Surrogate-model predictions.

amorphous SiBaAlON (22.6 at.% Si, 13.1 at.% Ba, 4 at.% Al, 52.5 at.% O and 7.8 at.% N); ML-r²SCAN with HSE06's shift (remark: a learned potential made the glass; this method failed a lab check); predicted Tauc optical gap: 5.33 eV
amorphous Si66Hf34 oxide; ML-r²SCAN with HSE06's shift (remark: a learned potential made the glass; this method failed a lab check); predicted Tauc optical gap: 6.21 eV
amorphous Al51Hf33W16 oxide; ML-r²SCAN with HSE06's shift (remark: a learned potential made the glass; this method failed a lab check); predicted Tauc optical gap: 4.27 eV
amorphous Al-Ga-La-O (cation ratio Al:Ga:La = 43:42:15); ML-r²SCAN with HSE06's shift (remark: a learned potential made the glass; this method failed a lab check); predicted Tauc optical gap: 4.81 eV
amorphous Co85Ge15 oxide; ML-r²SCAN with HSE06's shift (remark: a learned potential made the glass; this method failed a lab check); predicted Tauc optical gap: 3.76 eV
non-crystalline ZrHfSrOx (Zr:Hf:Sr = 58:34:8); ML-r²SCAN with HSE06's shift (remark: a learned potential made the glass; this method failed a lab check); predicted Tauc optical gap: 5.21 eV
amorphous Co68Nb16B16 oxide; ML-r²SCAN with HSE06's shift (remark: a learned potential made the glass; this method failed a lab check); predicted Tauc optical gap: 3.96 eV
amorphous Hf43W34Te23 oxide; ML-r²SCAN with HSE06's shift (remark: a learned potential made the glass; this method failed a lab check); predicted Tauc optical gap: 4.01 eV
amorphous Hf84Fe16 oxide; ML-r²SCAN with HSE06's shift (remark: a learned potential made the glass; this method failed a lab check); predicted Tauc optical gap: 4.48 eV
amorphous Te-Sb-Cu-Ge (28 at.% Sb, 11 at.% Cu and 7 at.% Ge, balance Te); ML-r²SCAN with HSE06's shift (remark: a learned potential made the glass; this method failed a lab check); predicted Tauc optical gap: 0.65 eV
amorphous hafnium titanium lanthanum aluminum oxide (Hf<sub>0.44</sub>Ti<sub>0.39</sub>La<sub>0.1</sub>Al<sub>0.07</sub>O<sub>1.915</sub>); ML-r²SCAN with HSE06's shift (remark: a learned potential made the glass; this method failed a lab check); predicted Tauc optical gap: 4.32 eV
amorphous silicon boron germanium strontium oxide (Si<sub>0.44</sub>B<sub>0.24</sub>Ge<sub>0.23</sub>Sr<sub>0.09</sub>O<sub>1.79</sub>); ML-r²SCAN with HSE06's shift (remark: a learned potential made the glass; this method failed a lab check); predicted Tauc optical gap: 5.88 eV
amorphous Sb-As-Te-Se (24 at.% As, 21 at.% Te and 20 at.% Se, balance Sb); ML-r²SCAN with HSE06's shift (remark: a learned potential made the glass; this method failed a lab check); predicted Tauc optical gap: 0.69 eV
amorphous In-S (12 at.% S, balance In); ML-r²SCAN with HSE06's shift (remark: a learned potential made the glass; this method failed a lab check); predicted Tauc optical gap: 0.76 eV
amorphous aluminum hafnium lanthanum oxide (Al<sub>0.41</sub>Hf<sub>0.34</sub>La<sub>0.25</sub>O<sub>1.67</sub>); ML-r²SCAN with HSE06's shift (remark: a learned potential made the glass; this method failed a lab check); predicted Tauc optical gap: 5.77 eV
amorphous lanthanum niobium silicon oxide (La<sub>0.61</sub>Nb<sub>0.34</sub>Si<sub>0.05</sub>O<sub>1.865</sub>); ML-r²SCAN with HSE06's shift (remark: a learned potential made the glass; this method failed a lab check); predicted Tauc optical gap: 4.73 eV
amorphous hafnium scandium zirconium tantalum oxide (Hf<sub>0.45</sub>Sc<sub>0.29</sub>Zr<sub>0.13</sub>Ta<sub>0.13</sub>O<sub>1.92</sub>); ML-r²SCAN with HSE06's shift (remark: a learned potential made the glass; this method failed a lab check); predicted Tauc optical gap: 5.08 eV
amorphous Ge25Sn22Se53; ML-r²SCAN with HSE06's shift (remark: a learned potential made the glass; this method failed a lab check); predicted Tauc optical gap: 1.00 eV
amorphous tin silicon zinc oxide (Sn<sub>0.58</sub>Si<sub>0.35</sub>Zn<sub>0.07</sub>O<sub>1.93</sub>); ML-r²SCAN with HSE06's shift (remark: a learned potential made the glass; this method failed a lab check); predicted Tauc optical gap: 3.07 eV
amorphous Si80La12Al8 oxynitride with 51% N; ML-r²SCAN with HSE06's shift (remark: a learned potential made the glass; this method failed a lab check); predicted Tauc optical gap: 4.90 eV
amorphous Al55Ba29Si11Zr5 oxide; ML-r²SCAN with HSE06's shift (remark: a learned potential made the glass; this method failed a lab check); predicted Tauc optical gap: 5.63 eV
amorphous Hf72Si18Lu10 oxynitride with 21% N; ML-r²SCAN with HSE06's shift (remark: a learned potential made the glass; this method failed a lab check); predicted Tauc optical gap: 4.15 eV
amorphous La-Zr-Ta-O (cation ratio La:Zr:Ta = 94:3:3); ML-r²SCAN with HSE06's shift (remark: a learned potential made the glass; this method failed a lab check); predicted Tauc optical gap: 4.88 eV
amorphous Te-S-Mg (21 at.% S and 15 at.% Mg, balance Te); ML-r²SCAN with HSE06's shift (remark: a learned potential made the glass; this method failed a lab check); predicted Tauc optical gap: 0.76 eV
amorphous titanium strontium tantalum oxide (Ti<sub>0.58</sub>Sr<sub>0.35</sub>Ta<sub>0.07</sub>O<sub>1.685</sub>); ML-r²SCAN with HSE06's shift (remark: a learned potential made the glass; this method failed a lab check); predicted Tauc optical gap: 4.44 eV
amorphous S-Ge-Te (13 at.% Ge and 12 at.% Te, balance S); ML-r²SCAN with HSE06's shift (remark: a learned potential made the glass; this method failed a lab check); predicted Tauc optical gap: 1.68 eV
amorphous aluminum silicon hafnium oxide (Al<sub>0.43</sub>Si<sub>0.29</sub>Hf<sub>0.28</sub>O<sub>1.785</sub>); ML-r²SCAN with HSE06's shift (remark: a learned potential made the glass; this method failed a lab check); predicted Tauc optical gap: 6.02 eV
amorphous yttrium tungsten oxide (Y<sub>0.75</sub>W<sub>0.25</sub>O<sub>1.875</sub>); ML-r²SCAN with HSE06's shift (remark: a learned potential made the glass; this method failed a lab check); predicted Tauc optical gap: 4.33 eV
amorphous Y-S-Ag-Se (28 at.% S, 21 at.% Ag and 21 at.% Se, balance Y); ML-r²SCAN with HSE06's shift (remark: a learned potential made the glass; this method failed a lab check); predicted Tauc optical gap: 2.31 eV
amorphous HfZrLuON (16.9 at.% Hf, 14 at.% Zr, 5.9 at.% Lu, 48.7 at.% O and 14.6 at.% N); ML-r²SCAN with HSE06's shift (remark: a learned potential made the glass; this method failed a lab check); predicted Tauc optical gap: 3.67 eV
amorphous Pb66Ta34 oxide; ML-r²SCAN with HSE06's shift (remark: a learned potential made the glass; this method failed a lab check); predicted Tauc optical gap: 3.41 eV
amorphous aluminum silicon zirconium hafnium oxide (Al<sub>0.5</sub>Si<sub>0.29</sub>Zr<sub>0.14</sub>Hf<sub>0.07</sub>O<sub>1.75</sub>); ML-r²SCAN with HSE06's shift (remark: a learned potential made the glass; this method failed a lab check); predicted Tauc optical gap: 5.70 eV